Surrogate-model predictions

{"formula": "palmierite-type Sr3V2O8(0001)/monoclinic SrGa4O7(100) stack", "xc": "ML-r²SCAN+rVV10", "work of separation per unit area [J/m^2]": 2.03}
{"formula": "hexagonal NbB2(10-11)/rhombohedral LaCuO3(11-20) stack", "xc": "ML-r²SCAN+rVV10", "work of separation per unit area [J/m^2]": 3.1}
{"formula": "hexagonal Dy(0001)/cubic TaIr3(110) stack", "xc": "ML-r²SCAN+rVV10", "work of separation per unit area [J/m^2]": 4.75}
{"formula": "cubic ZrN(100)/monoclinic Sr2Ru3O10(100) stack", "xc": "ML-r²SCAN+rVV10", "work of separation per unit area [J/m^2]": 3.06}
{"formula": "trigonal SiTe2(0001)/orthorhombic PdF4(110) stack", "xc": "ML-r²SCAN+rVV10", "remark": "this method failed a lab check: work of separation", "work of separation per unit area [J/m^2]": 0.77}
{"formula": "trigonal BeF2(10-11)/cubic AlP(110) stack", "xc": "ML-r²SCAN+rVV10", "work of separation per unit area [J/m^2]": 0.82}
{"formula": "NaTl-type LiGa(110)/C15 YPt2(110) stack", "xc": "ML-r²SCAN+rVV10", "work of separation per unit area [J/m^2]": 2.63}
{"formula": "bcc Na(111)/tetragonal PtS(110) stack", "xc": "ML-r²SCAN+rVV10", "remark": "this method failed a lab check: work of separation", "work of separation per unit area [J/m^2]": 1.86}
{"formula": "Ca(111)/Ta2C(01−12) (anti-CdI2 type) interface", "xc": "ML-r²SCAN+rVV10", "remark": "this method has passed no lab check, and failed one on pairs that react", "interface separation energy [J/m^2]": 2.23}
{"formula": "tetragonal CaO2(001)/α-Mg3Sb2(0001) stack", "xc": "ML-r²SCAN+rVV10", "work of separation per unit area [J/m^2]": 2.21}
{"formula": "cubic ScSb(100)/α-Pa(110) stack", "xc": "ML-r²SCAN+rVV10", "work of separation per unit area [J/m^2]": 1.96}
{"formula": "C2/m NbSb2(20-1) on Fm-3m Rb2PtCl6(100)", "xc": "ML-r²SCAN+rVV10", "remark": "this method failed a lab check: work of separation", "work of separation per unit area [J/m^2]": 0.23}
{"formula": "I4/mmm CaO2(001) on Pnma Sr3SiO(010)", "xc": "ML-r²SCAN+rVV10", "work of separation per unit area [J/m^2]": 1.36}
{"formula": "orthorhombic Ru2Si(100)/AlB2-type YSi2(11-20) stack", "xc": "ML-r²SCAN+rVV10", "work of separation per unit area [J/m^2]": 4.78}
{"formula": "rhombohedral NaBiO3(0001)/α-BiTaO4(010) stack", "xc": "ML-r²SCAN+rVV10", "work of separation per unit area [J/m^2]": 0.91}
{"formula": "monoclinic Pt3Si(10-1)/zinc-blende AlSb(110) stack", "xc": "ML-r²SCAN+rVV10", "remark": "this method failed a lab check: work of separation", "work of separation per unit area [J/m^2]": 2.05}